# ML estimates for known or invented materials (not simulated directly)

## orthorhombic BaPd(010) on a cubic TaRuSb(110) substrate
ML-r2SCAN+rVV10 with HSE06 band edges results
remark: this method failed a lab check
electron barrier: 0.7 eV